Estimates for ideal, clean interfaces

ZrRu(110) [Pm3̄m] on top of SrAgP(101̄0) [P6₃/mmc]
functional: ML-r2SCAN+rVV10
remark: this method failed a lab check: work of separation
work of separation: 1.6 J/m²

Pm-3n Mo3Ga(111) on P63/mmc Sm(0001)
functional: ML-r2SCAN+rVV10
work of separation: 3.63 J/m²

B₆O(101̄1) [R3̄m] on top of GeSe(100) [Pnma]
functional: ML-r2SCAN+rVV10
work of separation: 1.76 J/m²

Im-3m W(110) on P2/c InTaO4(110)
functional: ML-r2SCAN+rVV10
remark: this method failed a lab check: work of separation
work of separation: 1.93 J/m²